Output of a DFT surrogate for real and hypothetical materials (not calculations):

ML-r2SCAN+rVV10 with HSE06 band edges run on Ge4As2Te7(0001) covered by SrWO4(001) finished: VBO (film relative to the substrate) = -3.77 eV
ML-DFT (r2SCAN) run on amorphous Zr56Co22Ba18Al4 oxide (remark: a learned potential made the glass) finished: DC dielectric constant = 18.4
ML-r2SCAN+rVV10 run on a-Si23.6Ta8.6Al2.1Ca1.4O46.3N18 (remark: a learned potential made the glass) finished: E_form = -2.41 eV per atom
ML-r2SCAN with HSE06 band edges run on Au3Zn on BAs(001) (remark: this method failed a lab check) finished: n-type Schottky barrier height = 1.35 eV
ML-RPBE run on MgPdMn4 (I4/mcm), (100) surface finished: hydrogen adsorption energy calculated with the RPBE functional = -0.39 eV
ML-DFT (r2SCAN) run on (101) CrLaSe3 surface (Pnma, No. 62) finished: surface energy σ = 0.65 J m⁻²
ML-r2SCAN with HSE06 band edges run on gallium(III) sulfide (Imm2, No. 44), iron replacing gallium (Fe_Ga), in the growth limit that most favours this defect (remark: further charges may be stable) finished: defect formation enthalpy with the Fermi energy at midgap = 0.38 eV
ML-r2SCAN with HSE06 band edges run on Cu on top of Ge(001) (remark: this method failed a lab check) finished: n-type Schottky barrier height = 0.55 eV
ML-DFT (r2SCAN) run on (010) AgScCr2O8 surface (C2/m, No. 12), from the bulk band edges finished: ionization potential = 7.38 eV
ML-r2SCAN+D3 run on amorphous germanium-tellurium (13 at.% Ge and 87 at.% Te) (remark: a learned potential made the glass) finished: predicted bandgap without tail states = 0.90 eV
ML-DFT (r2SCAN) run on amorphous germanium-arsenic-selenium (35 at.% Ge, 23 at.% As and 42 at.% Se) (remark: a learned potential made the glass) finished: DC dielectric constant = 14.9
ML-hybrid DFT (HSE06) run on GeWO5 (Pmc21) (remark: without LO-TO splitting) finished: ω_max(Γ) = 1044 cm^-1
an ML model of the study of adsorption in HSE06+D4 (starting from r2SCAN's structures) run on (001) ZrBa4O6 surface (I4/mmm, No. 139) finished: ΔE_ads of Cl (HSE06-D4) = -0.35 eV
ML-r2SCAN+rVV10 run on amorphous La83Si17 oxide (remark: a learned potential made the glass) finished: volumetric mass density = 5.82 g/cm^3
ML-hybrid DFT (HSE06) run on InGdTeO6 (P321, No. 150) finished: predicted band gap = 4.42 eV
ML-r2SCAN+rVV10 with HSE06 band edges run on Ga2Se3 (P42/nmc), Se on Ga's site, in the growth that favours it most (remark: further charges may be stable) finished: defect formation enthalpy with the Fermi energy at midgap = 1.15 eV
ML-DFT-PBEsol run on Rh2Ag15Ni9Zr3Mg (Amm2, No. 38) finished: ΔEf = -0.09 eV per atom
ML-DFT (r2SCAN) run on ordered Hf0.5Ti0.5Dy (F-43m, No. 216) finished: ΔEf = 0.18 eV per atom
ML-DFT (r2SCAN) run on Nb3Ga (Pm-3n), (210) surface finished: WF = 4.09 eV
ML-DFT (r2SCAN) run on V2O13Se4 (Pc, No. 7) finished: optical dielectric constant calculated with r2SCAN = 4.53
ML-r2SCAN, quasi-harmonic to first order run on YLu3O6 (R-3, No. 148) finished: direction-averaged linear expansion coefficient αL(300 K) computed with the r2SCAN functional = 6.0 10⁻⁶/K
ML-DFT (r2SCAN) run on InY2Se (P63/mmc, No. 194) finished: shear modulus G = 34.6 GPa
ML-r2SCAN with hybrid band edges run on amorphous Mg0.7Sc0.3O1.15 on monolayer MoTe2 (remark: a learned potential made the glass; this method failed a lab check) finished: CBO (insulator relative to the semiconductor) = 2.64 eV
ML-DFT (r2SCAN) run on WPt3Tc4Cr6Y2 (Cmmm, No. 65) finished: predicted band gap = 0.00 eV
ML-r2SCAN+U run on SnPd2Sr2O8 (C2/m, No. 12) finished: average electron effective mass = 2.49 m0
ML-DFT (r2SCAN) run on V8MoCr2 (C2/m) finished: predicted band gap = 0.00 eV
ML-DFT (r2SCAN) run on (100) ScZrY2Ge4 surface (P2/m, No. 10) finished: WF = 4.16 eV
ML-DFT (r2SCAN) run on F in Rh at 750 K finished: grain boundary segregation free energy = -1.36 eV
ML-GW (G0W0@r2SCAN) run on CaAlO4B (Ccc2, No. 37) finished: predicted band gap = 8.06 eV
ML-DFT (r2SCAN) run on La5Ge2Si7 (C2/m) finished: ΔEf = -0.71 eV per atom
ML-r2SCAN+rVV10 with HSE06 band edges run on monolayer phosphorene on Zn(10-10) (remark: this method failed a lab check) finished: n-type Schottky barrier height = 0.39 eV
ML-DFT (r2SCAN) run on indium nitride (F-43m, No. 216), hydrogen interstitial (H_i) (remark: further charges may be stable) finished: (+/0) defect level above the top of the valence band = 0.49 eV